Surrogate-model predictions for real and hypothetical materials (not simulated directly)

- tetragonal CoInMn2 in I-4m2: ML-DFT-r2SCAN elastic constant (C44) 90.6 GPa
- tetragonal CdGa2O4Sn in I-42m: ML-r2SCAN+rVV10 elastic constant (C44) 20.2 GPa
- orthorhombic ordered ScPt2Ge0.5Si0.5 in Amm2: ML-DFT-r2SCAN elastic constant (C44) 68.5 GPa
- Mg5As3F in P-1: ML-r2SCAN+rVV10 elastic constant (C44) 27.8 GPa
- CoAs5 in P2/m: ML-DFT-r2SCAN elastic constant (C44) 66.9 GPa
- trigonal CHfSiTi in P3m1: ML-DFT-r2SCAN elastic constant (C44) 143.5 GPa
- orthorhombic CuZn5 in Cmmm: ML-DFT-r2SCAN elastic constant (C44) 50.0 GPa
- tetragonal Ac2AlNi in P4/mmm: ML-DFT-r2SCAN elastic constant (C44) 21.8 GPa
- tetragonal Be3Co2Rh2Si in P-4m2: ML-DFT-r2SCAN elastic constant (C44) 147.8 GPa
- hexagonal HoMnPS in P63mc: ML-r2SCAN+rVV10 and r2SCAN elastic constant (C44) 46.1 GPa
- tetragonal BaOSc2Zr in P4/mmm: ML-DFT-r2SCAN elastic constant (C44) 45.8 GPa
- cubic MgRu2Sn in Fm-3m: ML-DFT-r2SCAN elastic constant (C44) 111.9 GPa
- Pt3Bi in R3m: ML-DFT-r2SCAN elastic constant (C44) 21.3 GPa
- tetragonal Mg5PdPt4 in P4/mmm: ML-DFT-r2SCAN elastic constant (C44) 81.9 GPa
- trigonal MgSnTe2 in P3m1: ML-r2SCAN+rVV10 elastic constant (C44) 12.3 GPa
- Ca4Mn3O3(BO3)3(CO3) in P63: ML-r2SCAN+U elastic constant (C44) 60.6 GPa